Estimates, from a fitted model

Columns: ML-estimated band gap energy [eV]; ML-estimated mean atomic volume [Å³]; ML-estimated melting point [K]
Ni2W0.18Te2.82O8: 3.65 13.75 1215
NdV2P3O12: 2.19 12.03 1578
CsLiS: 3.73 26.5 1083
Hg3Se0.75S1.25Cl2: 2.50 26.0 757
Hg3Bi2(SeCl4)2: 3.09 27.3 663
Rb2BaSm2Se11: 1.70 29.9 1136
Rb2PtGe2S6: 2.09 26.5 970
Ag3SBr0.78I0.22: 1.07 22.3 887
Cr0.01Ti0.99S2: 0.75 19.15 1452
AgI0.3Cl0.7: 2.65 24.6 683
Ca0.97Mg0.03Pd3O4 (Pm-3n): 0.24 11.82 1732
Cs10Cd3Br16: 4.62 40.1 840
BaP3Co9O15F5: 3.61 11.73 1455
Ba3Al2AsP3: 1.51 28.2 1683
Rb1.18Gd2Cu2.82Se5: 1.61 23.9 1368
As1.3Si0.7Os: 0.67 15.97 1614
K5Li6(GaO2)11: 5.12 12.70 1629
Zn0.9Mn0.1Se: 2.76 22.9 1543
Ba(GaTe2)2: 1.41 34.6 1198
KAgSnTe3: 0.77 33.2 814
Tm3Ag7Mo4O20: 2.86 13.75 1186
Ba4TiMnO8: 2.14 15.54 1791
ZnS0.3O0.7: 2.85 14.12 1888
GaBS3 (P61): 3.23 19.29 1080
CdIn4As4S: 0.59 27.4 1227
K1.96Rb0.04NbNaSe4: 2.44 31.1 994
Eu(AlSe2)2: 2.78 26.2 1477
In2O2Te: 1.17 19.22 1391
B2CoMn2(SeO)2: 1.99 15.67 1272
PrClO0.9S0.1 (P4/nmm): 4.30 19.20 1696
RbYZnSe3: 2.52 28.4 1438
GeCl0.5Br1.5: 3.26 29.1 413